Machine-learning estimates for known or invented materials (not calculations).

compound & space group & case & theory & remark & result \\
\hline
MgSrCl$_{4}$ & P2$_{1}$/c & - & ML-r2SCAN+U and HSE06 & - & ε$_{inf}$ 2.8 \\
Zr2Os3Sb2 & R3m & - & ML-r²SCAN & - & hole effective mass 0.4 m₀ \\
β-WO$_{3}$ & Pbcn & Nb on the W site (Nb$_\text{W}$), optimal growth conditions for forming the defect & ML-r2SCAN with HSE06 band edges & further charges may be stable & defect formation energy with E$_{F}$ halfway between the VBM and CBM 1.4 eV \\
ScPd2Sb & Fm-3m & Pd migration by the vacancy mechanism, path: the easiest & ML-r2SCAN on a learned potential's paths & - & E$_{mig}$ 0.5 eV \\
H-terminated diamond(001)–Sr interface & - & - & ML-r²SCAN & - & interface energy E$_{int}$ 0.5 J/m^2 \\
a-Y$_{0.6}$Sr$_{0.4}$O$_{1.3}$/InAlAs$_{2}$ interface & - & - & ML-r2SCAN with hybrid band edges & a learned potential made the glass; this method failed a lab check & conduction-band offset ΔE$_{c}$ (Y$_{0.6}$Sr$_{0.4}$O$_{1.3}$ minus InAlAs$_{2}$) 1.5 eV \\
β-Al$_{0.5}$In$_{0.25}$Ga$_{1.25}$O$_{3}$/β-AlIn$_{0.5}$Ga$_{0.5}$O$_{3}$ heterojunction on a ($\bar{2}$01) β-Al$_{0.5}$Ga$_{1.5}$O$_{3}$ substrate & - & - & an ML model of a dielectric-dependent hybrid+SOC & this method failed a lab check & E$_{v}$(β-Al$_{0.5}$In$_{0.25}$Ga$_{1.25}$O$_{3}$) - E$_{v}$(β-AlIn$_{0.5}$Ga$_{0.5}$O$_{3}$) -0.1 eV \\
BaTa(SbO4)2 & C2/m & Ba migration by the interstitial mechanism, charge: 2, path: the easiest & ML-r2SCAN on a learned potential's paths & - & E$_{mig}$ 1.8 eV \\
GeMoSe$_{5}$ & Pc & - & ML-r2SCAN+rVV10 & - & predicted band-gap energy 1.0 eV \\
Hg2SiSe4 & I-42m & (100) surface & ML-r2SCAN+rVV10 & - & surface energy per unit area 0.3 J/m^2 \\
Na$_{2}$AgPaS$_{4}$ & Pnnm & Na antisite on the Ag site (Na$_\text{Ag}$) & ML-r2SCAN with HSE06 band edges & further charges may be stable & acceptor level (0/1−) above E$_{v}$ 1.9 eV \\
NaCuZrS$_{3}$ & Cmcm & - & ML-r²SCAN & - & bulk modulus K 45 GPa \\
amorphous Fe52B22Zr26 & - & - & ML-r²SCAN & a learned potential made the glass; the modulus is about 15% above a fully relaxed glass's & Young's modulus 135 GPa \\
Mn$_{2}$Sc$_{2}$S$_{5}$ & P2/c & Sc self-interstitial (Sc$_\text{i}$) & ML-HSE06 & further charges may be stable & donor level (1+/0) above E$_{v}$ 2.1 eV \\
Li$_{6}$Mn$_{3}$In$_{6}$Hg$_{2}$Pd$_{24}$ & C2/m & - & ML-r²SCAN & - & bulk modulus K 125 GPa \\
Sc2O2S & I4/mmm & - & ML-HSE06 & - & predicted band-gap energy 2.8 eV \\
KBiCuCl$_{6}$ & C2 & - & ML-r2SCAN+rVV10 & - & conduction-band effective mass 22 m₀ \\
monolayer antimonene on Ca2N & - & - & ML-r2SCAN+rVV10 & - & rigid work of separation 1.8 J/m^2 \\
TiAlInIrO$_{6}$ & C2/m & - & ML-HSE06 & - & predicted band-gap energy 1.5 eV \\
(110) Zr$_{2}$Cu surface & I4/m & - & ML-r²SCAN & - & E$_{vac}$ − E$_{F}$ 3.6 eV \\
Sr$_{2}$CrNbO$_{6}$ & Fdd2 & - & ML-r²SCAN & without LO-TO splitting & highest phonon wavenumber at q = 0 (without LO–TO splitting) 832 cm⁻¹ \\
MgCrF$_{5}$ & C222$_{1}$ & - & ML-r²SCAN & - & conduction-band effective mass 4 m₀ \\
Ba$_{2}$PbO$_{3}$ & P2$_{1}$/c & - & ML-r²SCAN & - & static relative permittivity 19 \\
Cu alloyed with Sn (T = 400 K) & - & - & ML-r²SCAN & - & Gibbs energy of GB segregation -0.6 eV \\
Ni$_{9}$Mg$_{3}$O$_{2}$ & P$\bar{3}$m1 & - & ML-r2SCAN+rVV10 & - & shear elastic modulus 76 GPa \\
TeSi$_{3}$ & P2$_{1}$/c & - & ML-r2SCAN+U & without LO-TO splitting & highest phonon wavenumber at q = 0 (without LO–TO splitting) 489 cm⁻¹ \\
FeCu$_{2}$Ge$_{2}$Pd$_{4}$ & C2/m & - & ML-r²SCAN & - & plasma energy 4.0 eV \\
In$_{0.75}$Al$_{0.25}$P$_{0.9375}$Sb$_{0.0625}$/Al$_{0.0625}$Ga$_{0.9375}$As$_{0.6875}$P$_{0.3125}$ heterojunction on a (001) GaAs substrate & - & - & ML-HSE06+SOC & this method failed a lab check & E$_{v}$(In$_{0.75}$Al$_{0.25}$P$_{0.9375}$Sb$_{0.0625}$) - E$_{v}$(Al$_{0.0625}$Ga$_{0.9375}$As$_{0.6875}$P$_{0.3125}$) -0.1 eV \\
HfMoZn$_{2}$ & P6$_{3}$mc & - & ML-r²SCAN & - & predicted band-gap energy 0.0 eV \\
HfV$_{4}$O$_{6}$ & C2 & H interstitial (H$_\text{i}$) & ML-r2SCAN with HSE06 band edges & further charges may be stable & acceptor level (0/1−) above E$_{v}$ 1.7 eV \\
AlP(110)–ZrGe$_{2}$ interface & - & - & ML-r²SCAN & - & interface energy E$_{int}$ 0.7 J/m^2 \\
MgTa$_{2}$B$_{6}$ & P6/mmm & - & ML-r²SCAN & - & enthalpy of formation -0.6 eV per atom \\